RbCaF3 (Pm-3m)
functional: ML-r2SCAN
ε(0): 11